# A fitted model's guesses for real and hypothetical materials (not first-principles results)

At the ML-r²SCAN level, amorphous Si<sub>0.58</sub>Y<sub>0.3</sub>Mg<sub>0.12</sub>O<sub>1.323</sub>N<sub>0.271</sub> (remark: a learned potential made the glass) shows a predicted electronic gap counting tail states of 3.82 eV.